Estimates for ideal, clean interfaces

1. Cu<sub>3</sub>Au(111)/Nb<sub>2</sub>C(01−11) stack: surrogate r²SCAN+rVV10 (remark: this method has passed no lab check, and failed one on pairs that react) work of interfacial separation per unit area 3.05 J/m²
2. CaF2-type NiSi<sub>2</sub>(110)/cubic Cu<sub>3</sub>Au(110) junction: surrogate r²SCAN+rVV10 interface separation energy 2.88 J/m²
3. P6/mmm ScB2(10-11) on F-43m NbFeSb(100): surrogate r²SCAN+rVV10 (remark: this method failed a lab check: work of separation) interface separation energy 2.7 J/m²
4. cubic CoGa(110)/monoclinic TaSe<sub>3</sub>(001) junction: surrogate r²SCAN+rVV10 interface separation energy 1.14 J/m²
5. rhombohedral Ti<sub>5</sub>Al<sub>2</sub>C<sub>3</sub>(0001)/rhombohedral Sr<sub>3</sub>P<sub>2</sub>O<sub>8</sub>(0001) junction: surrogate r²SCAN+rVV10 (remark: this method failed a lab check: work of separation) interface separation energy 0.68 J/m²
6. rhombohedral RbDyS<sub>2</sub>(10-11)/trigonal SrMg<sub>2</sub>N<sub>2</sub>(0001) junction: surrogate r²SCAN+rVV10 interface separation energy 0.55 J/m²
7. CsCl-type TbMg(100)/SiO<sub>2</sub>(101) (P4<sub>3</sub>2<sub>1</sub>2) junction: surrogate r²SCAN+rVV10 (remark: this method failed a lab check: work of separation) interface separation energy 3.16 J/m²
8. Fm-3m K2Se(111) on Fm-3m KH(100): surrogate r²SCAN+rVV10 interface separation energy 0.25 J/m²